According to ML-r2SCAN+rVV10, AlGaN2(100) [wurtzite (11-20)]/ZrSe2(0001) has a dipole potential step across the interface of 0.13 eV.
According to ML-r2SCAN+rVV10, LaPb3(110)/CaTiO3(010), fit 4 has a dipole potential step across the interface of -0.42 eV.